Estimates, from a fitted model

# ML-estimated incompressibility [GPa]; ML-estimated highest zone-center phonon frequency [wavenumbers]; ML-estimated thermal conductivity [W/mK]
CaZnGe is 57, 242, 3.2
Cd0.6In0.4 (P63/mmc) is 46.1, 122, 60
ordered TiSi₀.₅Ge₀.₅ is 136, 439, 13
NaMg₂CdF₇ (#227) is 75, 568, 2.1
La₄Ni₂.₀₄Mg₀.₉₆O₉.₇₈ is 149, 696, 2.3
Sr4Si2O7(OAg)2 is 95, 951, 1.6
Lu₂Ge is 80, 196, 6.6
As₆P₅ is 30.6, 399, 11
KIn(GeO₃)₂ (#15) is 80, 893, 4.5
Sr₂Pt₃O₈ is 123, 620, 6.5
As₁.₈₈Bi₀.₁₂O₃ is 25.3, 842, 1.5
CaMg₂P₂ is 58, 321, 6.7
La0.5Bi0.5I3 is 13.1, 157, 0.39
NaPtMg₂F₇ is 70, 604, 2.2
LiEu₃CdSb₃ is 39.3, 217, 1.3
CaNiPb₂O₆ is 131, 600, 3.0
BiAsTeS2 is 38.9, 292, 0.66
V₀.₆₇₉Ta₀.₂₉₁Sb₂ is 94, 253, 3.4
HoHO₂ is 113, 2276, 3.5
SnGe₂.₉₈B₀.₀₂P₄ is 47.2, 397, 6.0
Yb₄P₃ is 76, 271, 2.2
TiFe₀.₆₆₅Co₀.₁₅Ni₀.₃₅Sb is 131, 299, 6.9
SmLaS₄ is 76, 376, 1.3
Ti₃N₂O₃ is 196, 753, 6.4